ML estimates for real and hypothetical materials.

Compound, Method, Remark, Result
"NaTaO3/NaTa0.5Sb0.5O3 heterojunction, (001) orientation, at the in-plane lattice constant of Sr0.5Pb0.5Zr0.5Ti0.5O3", an ML model of a dielectric-dependent hybrid with spin–orbit coupling, this method failed a lab check, valence band lineup (NaTaO3 measured from NaTa0.5Sb0.5O3) 0.35 eV
"SrZrO3/KTa0.75Nb0.25O3 heterojunction, (001) orientation, at the in-plane lattice constant of KTaO3", an ML model of a dielectric-dependent hybrid with spin–orbit coupling, this method failed a lab check, valence band lineup (SrZrO3 measured from KTa0.75Nb0.25O3) -0.29 eV
KNbO3/Ba0.5Ca0.5HfO3 on CaZrO3(001), an ML model of a dielectric-dependent hybrid with spin–orbit coupling, this method failed a lab check, valence band lineup (KNbO3 measured from Ba0.5Ca0.5HfO3) 0.48 eV
"Ca0.5Pb0.5HfO3/YSc0.5Lu0.5O3 heterojunction, (001) orientation, at the in-plane lattice constant of Ca0.5Pb0.5Zr0.5Sn0.5O3", an ML model of a dielectric-dependent hybrid with spin–orbit coupling, this method failed a lab check, valence band lineup (Ca0.5Pb0.5HfO3 measured from YSc0.5Lu0.5O3) 0.70 eV
"PbTi0.25Ge0.75O3/PbTi0.5Ge0.5O3 heterojunction, (001) orientation, at the in-plane lattice constant of NdGaO3", an ML model of a dielectric-dependent hybrid with spin–orbit coupling, this method failed a lab check, valence band lineup (PbTi0.25Ge0.75O3 measured from PbTi0.5Ge0.5O3) -0.12 eV
"PbHfO3/NaTa0.5Sb0.5O3 heterojunction, (001) orientation, at the in-plane lattice constant of KTaO3", an ML model of a dielectric-dependent hybrid with spin–orbit coupling, this method failed a lab check, valence band lineup (PbHfO3 measured from NaTa0.5Sb0.5O3) 1.22 eV
"β-Al1.25In0.5Ga0.25O3/β-(Al0.375Ga0.625)2O3 heterojunction, (001) orientation, at the in-plane lattice constant of β-AlGaO3", an ML model of a dielectric-dependent hybrid with spin–orbit coupling, this method failed a lab check, valence band lineup (β-Al1.25In0.5Ga0.25O3 measured from β-Al0.75Ga1.25O3) 0.08 eV
LaAlO3/SrGeO3 on SrZr0.5Hf0.5O3(001), an ML model of a dielectric-dependent hybrid with spin–orbit coupling, this method failed a lab check, valence band lineup (LaAlO3 measured from SrGeO3) -0.10 eV